{"formula": "Ba2Cu2LaO7Pr", "sg": "P4/mmm, #123", "xc": "ML-hybrid DFT (HSE06)", "electronic polarizability αe [Å³ per formula unit]": 25}
{"formula": "BaI4Ni", "sg": "P2/m, #10", "xc": "ML-r2SCAN+U+rVV10 shifted to the HSE06 gap", "real refractive index (589 nm)": 2.3}
{"formula": "KRbSnZn", "sg": "P21/m, #11", "case": "at a temperature of 300 K", "xc": "ML-DFT (r2SCAN)", "percentage contribution of tunneling to thermal conductivity": 11}
{"formula": "FrH2O12P3Pd3", "sg": "C2/c, #15", "xc": "ML-r2SCAN+U shifted to the HSE06 gap", "predicted optical absorption onset relative to Eg [eV]": 0.26}
{"formula": "InPSe3O", "sg": "P1", "xc": "ML-r2SCAN and r2SCAN+rVV10", "refraction index": 2.4}
{"formula": "CrMn3P5Sc", "sg": "P-6m2, #187", "xc": "ML-r2SCAN+rVV10", "energy of the lowest non-ferromagnetic order relative to the ferromagnetic state [meV per magnetic atom]": -50}
{"formula": "CoNTa3", "sg": "P-1, #2", "xc": "ML-DFT (r2SCAN)", "Fermi velocity vF (rms) [×10⁵ m/s]": 2.0}
{"formula": "Ag2BaC2O6", "sg": "P-3, #147", "xc": "ML-r2SCAN+rVV10", "gap to the next-higher conduction band [eV]": 2.1}
{"formula": "Sc4YZn5", "sg": "P4/mmm, #123", "xc": "ML-DFT (r2SCAN)", "elastic tensor component C44 [GPa]": 66}
{"formula": "NaO6V2", "sg": "Pma2, #28", "xc": "ML-r2SCAN+U shifted to the HSE06 gap", "predicted optical absorption onset relative to Eg [eV]": 0.08}
{"formula": "Cu2F15MoPt2", "sg": "R-3, #148", "xc": "ML-r2SCAN+U", "electron DOS effective mass [m_0]": 7}
{"formula": "TlY3", "sg": "Pm-3m, #221", "xc": "ML-DFT (r2SCAN)", "formation energy with SOC [eV per atom]": -0.3}
{"formula": "BaMg11Pt", "sg": "C2/m", "xc": "ML-DFT (r2SCAN)", "T_Debye [K]": 281}
{"formula": "Y5Fe4Ag", "sg": "P4/mmm", "xc": "ML-DFT (r2SCAN)", "CIE 1976 lightness": 75}
{"formula": "(C2H10N2)Br2", "sg": "C2/m, #12", "xc": "ML-r2SCAN+rVV10", "elastic tensor component C33 [GPa]": 35}
{"formula": "Bi2Fr2Pd", "sg": "Cmcm, #63", "xc": "ML-r2SCAN+rVV10", "predicted lowest direct bandgap including spin-orbit interaction [eV]": 0.8}
{"formula": "Ge2MgMnO6", "sg": "C2/c, #15", "case": "at a temperature of 300 K", "xc": "ML-r2SCAN+U", "κL [W/mK]": 8}
{"formula": "Mn2Al8Rh7", "sg": "I-42m", "xc": "ML-DFT (r2SCAN)", "transverse speed of sound [km s⁻¹]": 3.5}
{"formula": "BeP4Si2Zn", "sg": "I-4, #82", "case": "Li substituting for Be, in the growth limit that most favours this defect", "xc": "ML-r2SCAN with HSE06 band edges", "remark": "further charges may be stable", "formation energy E_f of the defect with charge 0 for a Fermi level at the top of the valence band [eV]": 1.6}
{"formula": "Br4Cs2Ni", "sg": "Pnma, #62", "xc": "ML-DFT (r2SCAN)", "non-SOC r2SCAN band gap [eV]": 2.1}
{"formula": "C12H20N2O", "sg": "P21, #4", "xc": "ML-r2SCAN+rVV10 shifted to the HSE06 gap", "photovoltaic efficiency limit of a 0.5 μm film from direct optical transitions [%]": 0}
{"formula": "amorphous Ge48Ta29Hf23 oxide", "xc": "ML-r2SCAN with HSE06's shift", "remark": "a learned potential made the glass; this method failed a lab check", "optical constant n at 633 nm": 1.88}
{"formula": "Cu2LaPo6Rh", "sg": "P21/c, #14", "xc": "ML-DFT (r2SCAN)", "magnitude of the spin polarization at the Fermi level [%]": 3}
{"formula": "LuSbTi", "sg": "I4/mmm, #139", "xc": "ML-DFT (r2SCAN)", "imaginary permittivity ε″ at 633 nm": 13}